| crystal | space group | case | method | remark | result |
|---|---|---|---|---|---|
| film of RhSb on GaN(0001) | - | - | ML-r2SCAN | - | interfacial energy σ 1.70 J/m^2 |
| TiGe$_{3}$O$_{8}$ | #65 | temperature: 300 | ML-r2SCAN | - | direction-averaged phonon thermal conductivity of the isotopically pure crystal at 300 K from the Boltzmann transport equation with r2SCAN 26.2 W/m·K |
| β-Al0.75In0.5Ga0.75O3/β-Al0.5Ga1.5O3 on β-Al0.25Ga1.75O3(−201) | - | - | an ML model of a dielectric-dependent hybrid+SOC | this method failed a lab check | valence band offset of β-Al$_{0.75}$In$_{0.5}$Ga$_{0.75}$O$_{3}$ with respect to β-Al$_{0.5}$Ga$_{1.5}$O$_{3}$ 0.34 eV |
| GaSb/In$_{0.6875}$Ga$_{0.3125}$As$_{0.5}$P$_{0.5}$ (substrate: InAs(110)) | - | - | ML-HSE06+SOC | this method failed a lab check | valence band offset of GaSb with respect to In$_{0.6875}$Ga$_{0.3125}$As$_{0.5}$P$_{0.5}$ 0.65 eV |
| (001)-oriented ordered Ge$_{0.5}$Si$_{0.5}$SbAs surface | #55 | - | ML-r2SCAN | - | surface energy σ 0.08 J/m^2 |
| ZrAlGe | #63 | - | ML-r2SCAN | - | intrinsic resistivity at 300 K 19.0 μΩ·cm |
| IGO glass (Ga:In = 63:37) | - | - | ML-r²SCAN+rVV10 | a learned potential made the glass | formation energy per atom (E$_{form}$) -1.92 eV per atom |
| largely disordered CdZr on amorphous HfSiO4 with 2 O/nm² between them | - | - | ML-r2SCAN | a learned potential made the glass | ideal work of separation with unrelaxed surfaces 2.25 J/m^2 |
| Hf3TiSi4O16 | P-4m2 | W on Hf's site | ML-HSE06 | further charges may be stable | transition level ε(-1/0) measured from the VBM 4.36 eV |
| orthorhombic Rb₂PdI₂Cl₂(100) surface | Pmm2 | - | ML-r²SCAN+rVV10 | - | ionization potential 5.25 eV |
| Y$_{13}$HfBi$_{3}$Sb | #38 | - | ML-r2SCAN | - | formation energy -0.50 eV per atom |
| Sn(O$_{2}$)$_{2}$ | #141 | Sn vacancy ($\mathrm{V_{Sn}}$), in the growth that favours it most | ML-r²SCAN with HSE06 band edges | further charges may be stable | defect formation enthalpy with the Fermi energy at midgap 4.44 eV |
| Bi2O3 | P-3c1 | (0001) surface | ML-r²SCAN+D4 | - | surface energy σ 0.18 J/m^2 |
| Y | P4132 | dilute Ga solute | ML-r2SCAN | - | heat of solution with respect to the pure elemental solute -1.09 eV |
| Rb$_{2}$LiRhH$_{6}$ | #1 | - | ML-PBEsol | - | rigidity modulus 8.1 GPa |
| crystalline Os$_{3}$Hf on top of Al$_{2}$O$_{3}$, with 4.5 interfacial O atoms per nm² | - | - | ML-r2SCAN | a learned potential made the glass; this method failed a lab check | metal gate effective work function 4.57 eV |
| Ti$_{3}$MnSb$_{2}$ | #129 | Mn/Sb site exchange, charge: 0 | ML-r2SCAN | - | E$_{f}$ (close antisite pair) 1.77 eV |
| monolayer GaS on TaC(100) | - | - | ML-r²SCAN+rVV10 with HSE06 band edges | this method failed a lab check | n-type Schottky barrier 0.30 eV |
| Hf$_{27.5}$Te$_{6.1}$Si$_{2.1}$O$_{50.2}$N$_{14.1}$ glass | - | - | ML-r²SCAN+rVV10 | a learned potential made the glass | mass density (ρ) 8.50 g/cm3 |
| Si-Zr-Y-O glass (cation ratio Si:Zr:Y = 54:38:8) | - | - | ML-r²SCAN with HSE06's shift | a learned potential made the glass; this method failed a lab check | predicted Tauc band gap 5.70 eV |
| (P$_{0.75}$Nb$_{0.25}$)$_{2}$O$_{5}$ glass | - | - | ML-r²SCAN with HSE06's shift | a learned potential made the glass; this method failed a lab check | predicted Tauc band gap 4.31 eV |
| LaRu$_{3}$V$_{2}$O$_{14}$ | #5 | at 300 K | ML-r²SCAN+U | - | isotopically pure κ$_{ph}$ 2.97 W/m·K |
| Rh2Sb on Si(111), with segregated Sn | - | - | ML-r²SCAN with HSE06 band edges | this method failed a lab check | n-type Schottky barrier 0.58 eV |
| MnSi$_{3}$ | #11 | - | ML-r2SCAN | - | formation energy -0.09 eV per atom |
| Au$_{2}$Zn$_{3}$ | #63 | - | ML-r²SCAN+rVV10 | - | rigidity modulus 31.8 GPa |
| Cs$_{2}$LiNbTe$_{4}$ | #70 | - | ML-r²SCAN+rVV10 | - | direction-averaged phonon thermal conductivity of the isotopically pure crystal at 300 K from the Boltzmann transport equation with r2SCAN 0.33 W/m·K |
| film of Ru on diamond(110) | - | - | ML-r2SCAN | - | interfacial energy σ 4.33 J/m^2 |
| ordered CaZr$_{0.25}$Ti$_{0.75}$HfO$_{5}$ | #2 | - | ML-PBE0 | - | ε$_{s}$ 32.5 |
| Hf3Se4 | Fd-3m | - | ML-r2SCAN | - | rigidity modulus 28.9 GPa |
| CsThMo$_{2}$O$_{8}$Cl | #14 | - | ML-r2SCAN | - | predicted band gap 3.85 eV |
| Cd$_{0.5}$Zn$_{0.5}$Se/Al$_{0.375}$In$_{0.625}$As (substrate: InP(001)) | - | - | ML-HSE06+SOC | this method failed a lab check | conduction band offset of In$_{0.625}$Al$_{0.375}$As with respect to Zn$_{0.5}$Cd$_{0.5}$Se 0.13 eV |
| CaHgSi$_{2}$P$_{4}$ | #82 | - | ML-r2SCAN | - | bulk modulus B 68 GPa |